According to ML-HSE06, Li2MgHf3Se8 (R-3m, rhombohedral) has a predicted band gap Eg of 1.66 eV.

According to ML-DD-r²SCANH with spin-orbit coupling, Mo3SI3Br4 (P3m1, trigonal) has a predicted band gap Eg of 2.37 eV.

According to ML-HSE06, Mg3Be4CS2N2 (R-3m) has a predicted band gap Eg of 2.84 eV.

At the ML-HSE06 level, KAcSe2 (R-3m, rhombohedral) shows a predicted band gap Eg of 3.23 eV.

At the ML-HSE06 level, C11H8IN3O2 (P-1, triclinic) shows a predicted band gap Eg of 3.00 eV.

At the ML-HSE06 level, K6Rb2NaTa3Te12 (Pnma, orthorhombic) shows a predicted band gap Eg of 2.09 eV.

According to ML-HSE06, Sr2PrWO6 (C2/m, monoclinic) (remark: 4f levels left out) has a predicted band gap Eg of 1.23 eV.

According to ML-HSE06, Pb6GeS2 (P-62m, hexagonal) has a predicted band gap Eg of 0.00 eV.

According to ML-HSE06, Ca3CuAsSe2 (P63/mmc, hexagonal) has a predicted band gap Eg of 1.15 eV.

According to ML-HSE06, Ra2ZnAs2 (Ibam, orthorhombic) has a predicted band gap Eg of 1.21 eV.

At the ML-HSE06 with spin-orbit coupling level, VAlO4 (I-4, tetragonal) shows a predicted band gap Eg of 5.26 eV.

At the ML-HSE06 level, Li2Al3O10 (Pbca, orthorhombic) shows a predicted band gap Eg of 3.68 eV.

At the ML-HSE06 level, Ba2SrTi3O9 (Cmm2, orthorhombic) shows a predicted band gap Eg of 3.37 eV.

According to ML-HSE06, Ga2O2(SeO3) (P-1) has a predicted band gap Eg of 5.09 eV.

At the ML-HSE06 level, Pd2Cu3Ag3 (Immm) shows a predicted band gap Eg of 0.00 eV.

According to ML-HSE06, Sr3SbBS3 (P63/mmc, hexagonal) has a predicted band gap Eg of 2.16 eV.